ML estimates (not simulated directly)

When ordered KBr2.25Cl0.75 (Pnma, orthorhombic) is calculated with ML-r²SCAN+rVV10, the ZPE is 20.2 meV atom⁻¹. When InCu6Ti4Ta4O24 (Pmm2) is calculated with ML-r²SCAN, the elastic modulus (E) is 228 GPa. We ran ML-r²SCAN on CsAuBr4 (I4/mcm) and found that its vibrational free energy at 298 K is -80 meV atom⁻¹. We ran ML-r²SCAN on KPuF5 (P-1, triclinic) and found that its energy offset of the next same-spin conduction band is 0.05 eV. We ran ML-r²SCAN+rVV10 on PdRhTe4 (Cmc2_1, orthorhombic) and found that its plasma frequency along the direction where it is highest is 3.72 eV. We ran ML-r²SCAN on Co2V3Al (P-4m2, tetragonal) and found that its transverse acoustic velocity is 3.65 km/s. We ran ML-r²SCAN on Ce5Sn3 (C2/m, monoclinic) and found that its DOS at the Fermi level is 0.75 per eV per atom. When Cs2Ba3Ag3Au15 (R3m) is calculated with ML-r²SCAN+rVV10, the σ_abs/V for a small spherical nanoparticle in water at λ = 700–1350 nm is 6.39 μm²/μm³. When Ba2Yb2O5 (P2_1/m, monoclinic) (300 K) is calculated with ML-r²SCAN, the median group speed of heat-conducting phonon modes is 2.23 km/s. When Nb12In3Mo (Pmmm, orthorhombic) is calculated with ML-r²SCAN, the ħω_p (intraband, unscreened) is 2.91 eV. When BaRuF6 (P-31c, trigonal) is calculated with ML-r²SCAN shifted to the HSE06 gap, the predicted excess of the optical onset over the energy gap is 0.066 eV. We ran ML-r²SCAN with HSE06 band edges on Mg incorporated on the Y sublattice in Y6TeO12 (R-3, rhombohedral) (under the most favorable growth conditions for the defect) (remark: further charges may be stable) and found that its formation energy in the +1 charge state with the Fermi level at the valence band maximum is 0.93 eV. We ran ML-r²SCAN shifted to the HSE06 gap on La3Ag3TeW2O15 (P2_1, monoclinic) and found that its long-wavelength refractive index is 2.08. When Sr2Ag2Bi3 (C2/m, monoclinic) is calculated with ML-r²SCAN+rVV10, the volume per atom is 29.6 Å³/atom. When Ca2IrSn2 (C2/m, monoclinic) is calculated with ML-r²SCAN, the Poisson's coefficient ν is 0.303. When glassy Zn23Se47S30 (at.%) is calculated with ML-r²SCAN+rVV10 (remark: a learned potential made the glass), the average nearest-neighbor bond length is 2.324 angstrom.